Values estimated by a neural network for real and hypothetical materials.

Crystal & Symmetry & System & Theory & Remark & Result \\
\hline
Be$_{12}$Sb$_4$O$_{21}$ & P31m & O vacancy, optimal growth conditions for forming the defect & ML-r2SCAN with HSE06 band edges & further charges may be stable & formation energy with the Fermi level at midgap 2.04 eV \\
SnCa$_2$Br$_6$ & Fdd2 & Se atom occupying a Br lattice site & an ML model of the study of a defect (r2SCAN+rVV10, against HSE06's band edges, with one trapped carrier's self-interaction removed) & further charges may be stable & E$_f$(defect) at E$_F$ = (E$_V$ + E$_C$)/2 for the most favorable chemical potentials 0.46 eV \\
RbCdCl$_3$ (rubidium cadmium trichloride) & Pnma & Li atom occupying a Cd lattice site, optimal growth conditions for forming the defect & ML-r2SCAN+rVV10 with HSE06 band edges & further charges may be stable & formation energy with the Fermi level at midgap 0.26 eV \\
WO$_3$ (tungstia) & Pnma & Eu atom occupying a W lattice site & an ML model of the study of a defect (r2SCAN, against HSE06's band edges, with one trapped carrier's self-interaction removed) & further charges may be stable & E$_f$(defect) at E$_F$ = (E$_V$ + E$_C$)/2 for the most favorable chemical potentials 3.84 eV \\
BiSnSbO$_6$ & P$\bar{3}$1c & S atom occupying a Sb lattice site, optimal growth conditions for forming the defect & ML-r2SCAN with HSE06 band edges & further charges may be stable & formation energy with the Fermi level at midgap 1.88 eV \\
Na$_2$NpPuS$_4$ & P2/m & antisite Na on the S sublattice, optimal growth conditions for forming the defect & ML-r2SCAN with HSE06 band edges & further charges may be stable & formation energy with the Fermi level at midgap 1.70 eV \\
BaYF$_5$ & C2/c & Ga atom occupying a Ba lattice site, optimal growth conditions for forming the defect & ML-r2SCAN with HSE06 band edges & further charges may be stable & formation energy with the Fermi level at midgap 1.44 eV \\
Tl$_4$BaSe$_7$ & P42$_1$2 & Ba vacancy, optimal growth conditions for forming the defect & ML-r2SCAN+rVV10 with HSE06 band edges & further charges may be stable & formation energy with the Fermi level at midgap 1.10 eV \\
Cd7ZnTe8 & F-43m & interstitial H & an ML model of the study of a defect (r2SCAN+rVV10, against HSE06's band edges) & further charges may be stable & E$_f$(defect) at E$_F$ = (E$_V$ + E$_C$)/2 for the most favorable chemical potentials 1.92 eV \\
BaMg$_3$O$_4$ & Aem2 & Cl interstitial & an ML model of the study of a defect (r2SCAN, against HSE06's band edges) & further charges may be stable & E$_f$(defect) at E$_F$ = (E$_V$ + E$_C$)/2 for the most favorable chemical potentials 2.90 eV \\
BaNbSbO6 & P-31c & interstitial O, in the growth that favours it most & ML-r2SCAN with HSE06 band edges & further charges may be stable & formation energy with the Fermi level at midgap 2.10 eV \\
Ag2HgSiTe2Se2 & C2 & interstitial H & an ML model of the study of a defect (r2SCAN+rVV10, against HSE06's band edges) & further charges may be stable & E$_f$(defect) at E$_F$ = (E$_V$ + E$_C$)/2 for the most favorable chemical potentials 1.26 eV \\
NbS$_2$Br$_2$ & C2/m & Cr atom occupying a Nb lattice site & an ML model of the study of a defect (r2SCAN+rVV10, against HSE06's band edges) & further charges may be stable & E$_f$(defect) at E$_F$ = (E$_V$ + E$_C$)/2 for the most favorable chemical potentials 0.56 eV \\
Na2HgSiTe3Se & Cm & Br on Te's site & an ML model of the study of a defect (r2SCAN+rVV10, against HSE06's band edges) & further charges may be stable & E$_f$(defect) at E$_F$ = (E$_V$ + E$_C$)/2 for the most favorable chemical potentials 0.65 eV \\
Cu$_2$GaAlSe$_4$ & I$\bar{4}$2m & Cd atom occupying an Al lattice site, optimal growth conditions for forming the defect & ML-r2SCAN with HSE06 band edges & further charges may be stable & formation energy with the Fermi level at midgap 0.14 eV \\
KAg(SO4)2 & P-1 & Ag on S's site, in the growth that favours it most & ML-r2SCAN with HSE06 band edges & further charges may be stable & formation energy with the Fermi level at midgap 3.55 eV \\